Learned estimates of DFT results for known or invented materials (not first-principles results):

## Ga16Ge4Sb7AsSe4 in P-1, at 300 K
ML-r2SCAN+rVV10 results
median lifetime (heat carriers): 57 ps

## Cr2BiSbS6 in P-4m2
ML-r²SCAN results
Curie Weiss temperature: 183 K

## melt-quenched amorphous Al–Lu–O (23.6 at.% Al, 16.4 at.% Lu and 60 at.% O)
ML-r2SCAN+rVV10 results
remark: a learned potential made the glass
mean coordination of the cations: 5.12

## Li4P2Se7 in P2_1/c
ML-r²SCAN results
elastic constant (C33): 40 GPa

## K2Sc2NpSe6 in C2/m
ML-r2SCAN+rVV10 results
electron density of states mass: 7.1 m_e

## CsCeCoS3 in Cmcm
ML-r2SCAN+rVV10 results
highest phonon frequency: 342 cm-1

## Rb4Th3Ta6Ti12O47 in C2/m
ML-r²SCAN results
hole density of states mass: 7.8 m_e

## Y5ErS4 in Immm
ML-r²SCAN results
absorption of a small sphere in water (400 to 700 nm): 42.2 μm²/μm³

## B6H6Au2N4Sn in C2/c
ML-r2SCAN with spin–orbit coupling results
valence spin splitting: 0.00 meV

## Ga3MoO6 in R-3
ML-r2SCAN+U results
hole mass (in the ab plane): 5.9 m_e

## melt-quenched amorphous GaSbTe (atomic ratio Ga:Sb:Te = 58:25:17)
ML-r2SCAN+rVV10 results
remark: a learned potential made the glass
mean bond length: 2.647 Å

## Ag2VAl in Ima2
ML-r²SCAN results
resistivity times mean free path along worst axis: 33.4 ×10⁻¹⁶ Ω m²

## ZrRh4Pt7 in P-1
ML-r²SCAN results
reflectance (650 nm): 72.4 %

## GeSi3O8 in P3221, Ho on Ge's site, in the growth that favours it most
ML-r2SCAN with HSE06 band edges results
remark: further charges may be stable
formation energy with Fermi level at valence band top (charge +2): 2.15 eV

## La2Lu2Sn9Te5 in P4_2/mmc
ML-r²SCAN results
colour CIELAB (L*): 79.3

## Ca10V3O12(PO4)3F2 in P-6
ML-r²SCAN results
vibrational free energy (50 K): 74.2 meV/atom